Calculated results with some random noise added

With approximate HSE06, we obtain for a nearest-neighbor pair of a V_N vacancy and O on the N site in wurtzite AlN a binding energy evaluated at mid-gap of -0.33 eV. Calculations on a nearest-neighbor pair of interstitial oxygen and an extra, interstitial nitrogen atom in 4H-SiC with approximate HSE06 (remark: N_i–O_i can rearrange into a lower defect; N_i can rearrange into a lower defect) yield a fixed-charge binding energy (q = -1) of 2.16 eV. Calculations on the Sc_Hf-Ti_Hf complex in monoclinic HfO2 with approximate HSE06 (remark: the host may rearrange around Sc_Hf(+1)) yield a binding energy associated with Sc_Hf(+1) + Ti_Hf(+1) → Sc_Hf–Ti_Hf(+2) of 0.34 eV. With approximate HSE06, we obtain for C on O's site next to Y on Hf's site in HfZrO4 in Pc (an ordered alloy) (remark: the host may rearrange around C_O–Y_Hf(+5); C_O–Y_Hf(+5) may not be converged; the host may rearrange around C_O(+6); C_O(+6) may not be converged) a pair binding energy (C_O(+6) + Y_Hf(-1) → C_O–Y_Hf(+5)) of 0.56 eV. Calculations on the nearest-neighbour configuration of the Zr vacancy and one Ti atom in place of a host Zr atom in monoclinic ZrO2 in P21/c with approximate HSE06 (remark: the host may rearrange around Ti_Zr–v_Zr(0); Ti_Zr–v_Zr can rearrange into a lower defect; the host may rearrange around Ti_Zr(+2); the host may rearrange around v_Zr(0); v_Zr can rearrange into a lower defect) yield a binding energy evaluated at the host's own trapped hole's level of 0.09 eV. Calculations on an empty O lattice site next to substitutional N on the O site in sapphire (Al2O3) with approximate HSE06 yield a charge-neutral pair binding energy of 1.82 eV.